ML estimates for real and hypothetical materials (not simulated directly):

Task: estimate the ML-DFT (r2SCAN) result for Mn and Zr on each other's sites in LiMnZr4S8 [Cm] (charge: 0).
Answer: energy cost of swapping two nearby atoms 0.5 eV

Q: What does ML-DFT (r2SCAN) give for a pair of Ga_Fe and Fe_Ga antisite defects in FeGa7O12 [P-1] (charge: 0)?
A: The energy cost of swapping two nearby atoms is 0.1 eV.